Calculated results with some random noise added

tetragonal ZrO2, interstitial Cl in the -1 charge state by approximate r2SCAN (remark: The r2SCAN search in the smaller supercell gave a path whose top lies 0.7 eV above this path's highest saddle in that same cell; With this defect the whole of the smaller supercell can distort from the tetragonal structure, and fall in r2SCAN by 1.8 eV; The lowest form's or the saddle's largest moves, in the smaller cell and then in HSE06, add up to over 0.8 Å, so HSE06's value is less sure) -> migration energy (within the (0 0 1) plane) 0.64 eV
ZrSiO4 (I41/amd), He in interstitial configuration in charge state 0, zircon-type by approximate r2SCAN -> migration barrier (along [0 0 1]) 0.01 eV
InP (F-43m), silicon migration by the vacancy mechanism, zinc-blende, on In's site, paired with a vacancy of In, charge -2 by approximate HSE06 -> migration barrier (in all three dimensions) 3.25 eV
SiC (P63mc), interstitial Zr atom in charge state 0, 4H, unpaired electrons: 2 by approximate HSE06 (remark: If the spin changes on the way, to 0 unpaired electrons, the barrier in r2SCAN could be as low as 1.45 eV; If the spin changes on the way, to 0 unpaired electrons, the barrier in HSE06 could be as low as 1.50 eV) -> diffusion barrier (within the (0 0 1) plane) 2.46 eV
Si3N4 (P63/m), O migration by the interstitial mechanism, β-phase, charge -2 by approximate r2SCAN -> diffusion barrier (along [0 0 1]) 0.96 eV
ZnO (P63mc), C_O bound to a nearest-neighbour O vacancy in charge state 0, wurtzite by approximate r2SCAN -> migration enthalpy (in all three dimensions) 2.06 eV
Al2O3 (C2/m), Ge migration by the vacancy mechanism, θ-phase, on Al's site, paired with a vacancy of Al, charge -2 by approximate r2SCAN -> migration barrier (along [0 1 0]) 3.83 eV
germanium, +2 state of interstitial Ta atoms, unpaired electrons: 3 by approximate r2SCAN -> migration barrier (in all three dimensions) 1.1 eV